amorphous Co49Nb24B27 / ML-r2SCAN meta-GGA (remark: a learned potential made the glass) / mass per unit volume 8.23 g cm⁻³